At the ML-r²SCAN with spin–orbit coupling level, Rb2Na3GaO4 (space group P21/c) shows a conduction band spin-splitting energy of 0.0 meV.
At the ML-HSE06 level, KLaEuH6 (space group P3) shows a predicted minimum direct band gap of 1.70 eV.
At the ML-r2SCAN level, SrThOs4Si4 (space group P4/mmm) shows an interband ε_2 at 1 eV of 21.1.
According to ML-r²SCAN+rVV10, gallium bismuth nitride (GaBiN) (space group P3m1) has an interband ε_2 at 5 eV of 8.25.